Estimates for ideal, clean interfaces

| formula | functional | remark | work of separation [J/m²] |
|---|---|---|---|
| fcc gold(100) with a tetragonal Ta₂Se(001) overlayer | ML-predicted r2SCAN+rVV10 | - | 0.9 |
| orthorhombic barium titanate (010) with a cubic LaMg(100) overlayer | ML-predicted r2SCAN+rVV10 | this method failed a lab check: work of separation | 1.8 |
| P4132 Ta3Al2C(100) on Pm-3m MgAu(100) | ML-predicted r2SCAN+rVV10 | - | 3.25 |
| cubic gallium arsenide (111)B with a bcc tantalum(111) overlayer | ML-predicted r2SCAN+rVV10 | this method failed a lab check: work of separation | 3.62 |
| rock-salt potassium fluoride (100) with a silica(101) [P4₃2₁2] overlayer | ML-predicted r2SCAN+rVV10 | - | 1 |
| cubic gallium nitride (111)B with an orthorhombic calcium orthostannate (010) overlayer | ML-predicted r2SCAN+rVV10 | - | 2.43 |
| β-Zr₂N₂S(0001) with a monoclinic molybdenum dioxide (010) overlayer | ML-predicted r2SCAN+rVV10 | this method failed a lab check: work of separation | 1.14 |
| potassium chloride (001)–gold(001) interface | ML-predicted r2SCAN+rVV10 | this method failed a lab check: a work of adhesion's change between two substrates | 0.42 |
| orthorhombic TlAgTe(001) with a monoclinic Pt₃Si(111̄) overlayer | ML-predicted r2SCAN+rVV10 | this method failed a lab check: work of separation | 1.68 |
| tetragonal tungsten disilicide (110) with an orthorhombic LaRh(001) overlayer | ML-predicted r2SCAN+rVV10 | - | 2.85 |
| tetragonal platinum(II) sulfide (100) with a fluorite thorium dioxide (111) overlayer | ML-predicted r2SCAN+rVV10 | - | 1.15 |
| orthorhombic SrSn(010) with a NiAs-type rhodium monotelluride (101̄0) overlayer | ML-predicted r2SCAN+rVV10 | - | 0.99 |
| rhombohedral diyttrium carbide (0001) with a bcc tantalum(111) overlayer | ML-predicted r2SCAN+rVV10 | - | 2.51 |
| trigonal Li₂CeP₂(0001) with a cubic dysprosium dihydride (110) overlayer | ML-predicted r2SCAN+rVV10 | this method failed a lab check: work of separation | 1.01 |
| trigonal silica(101̄0) with a tetragonal pentatantalum trisilicide (101) overlayer | ML-predicted r2SCAN+rVV10 | this method failed a lab check: work of separation | 3.26 |
| Fm-3m ZrN(100) on C2221 Y3TaO7(010) | ML-predicted r2SCAN+rVV10 | this method failed a lab check: work of separation | 1.17 |
| P63/mmc Re(0001) on R-3m RbTbSe2(10-14) | ML-predicted r2SCAN+rVV10 | this method failed a lab check: work of separation | 1.25 |
| orthorhombic gadolinium aluminate (001) with a cubic cesium auride (110) overlayer | ML-predicted r2SCAN+rVV10 | - | 0.35 |
| tetragonal niobium phosphide (101) with a cubic niobium carbide (100) overlayer | ML-predicted r2SCAN+rVV10 | - | 2.16 |
| I4/mmm HfH2(101) on Fddd InOF(011) | ML-predicted r2SCAN+rVV10 | this method failed a lab check: work of separation | 1.71 |
| tetragonal tungsten disilicide (001) with a hexagonal magnesium diboride (101̄1) overlayer | ML-predicted r2SCAN+rVV10 | - | 2.73 |
| D03 triiron silicide (111) with a tetragonal Ba₂Nb₅O₉(001) overlayer | ML-predicted r2SCAN+rVV10 | - | 2.11 |
| cubic sodium fluoride (100) with an A15 trichromium silicide (111) overlayer | ML-predicted r2SCAN+rVV10 | this method failed a lab check: work of separation | 0.93 |
| monoclinic ditellurium pentoxide (100) with a titanium disilicide (001) [Fddd] overlayer | ML-predicted r2SCAN+rVV10 | this method failed a lab check: work of separation | 2.95 |
| R-3m HgIn(11-20) on C2/c ZnSiO3(110) | ML-predicted r2SCAN+rVV10 | this method failed a lab check: work of separation | 0.66 |
| I4mm BaSrTi2O6(110) [perovskite (100)] on I4/mmm SnF4(001) | ML-predicted r2SCAN+rVV10 | - | 0.65 |
| tetragonal AgYTe₂(001) with a monoclinic titanium trisulfide (001) overlayer | ML-predicted r2SCAN+rVV10 | - | 0.25 |
| trigonal InSiTe₃(0001) with a tetragonal zirconia(101) overlayer | ML-predicted r2SCAN+rVV10 | - | 0.35 |
| rhombohedral RbDyS₂(112̄0) with a cubic tantalum carbide (100) overlayer | ML-predicted r2SCAN+rVV10 | this method failed a lab check: work of separation | 0.89 |
| hexagonal lithium peroxide (101̄0) with a rhombohedral BiAlO₃(112̄0) overlayer | ML-predicted r2SCAN+rVV10 | - | 0.53 |
| hexagonal gallium nitride (101̄0) with a CsCl-type TbZn(110) overlayer | ML-predicted r2SCAN+rVV10 | this method failed a lab check: work of separation | 2.22 |
| rhombohedral Bi₄Te₃(101̄4) with an orthorhombic germanium monosulfide (100) overlayer | ML-predicted r2SCAN+rVV10 | - | 0.33 |